Approximate values from a learned model for real and hypothetical materials (not first-principles results).

Q: What does ML-r2SCAN give for cubic RbBaCoH3Cl3 (#216)?
A: The hole effective mass is 31 m_e.

Task: estimate the ML-r2SCAN+rVV10 result for B8As3P4N (P1).
Answer: hole effective mass 0.4 m_e

Task: estimate the ML-r2SCAN+rVV10 result for rhombohedral KScSe2 (#166).
Answer: hole effective mass 0.6 m_e

Task: estimate the ML-r2SCAN+rVV10 result for C30H24N4 (P-1).
Answer: hole effective mass 7 m_e

Q: What does ML-r2SCAN+rVV10 give for monoclinic C11H11N3 (#5)?
A: The hole effective mass is 6 m_e.

Task: estimate the ML-r2SCAN+U result for trigonal CeMn(SO4)2 (#164).
Answer: hole effective mass 27 m_e

Task: estimate the ML-r2SCAN+rVV10 result for triclinic SbH12C6NO8 (#1).
Answer: hole effective mass 6 m_e

Task: estimate the ML-r2SCAN+rVV10 result for triclinic P14H15BrO2Se (#2).
Answer: hole effective mass 6 m_e